ML estimates for materials that may not exist (not first-principles results)

Crystal, Symmetry, Functional, Rigidity modulus [GPa]
Fe6BeGa2, P-62m, ML-DFT-r2SCAN, 67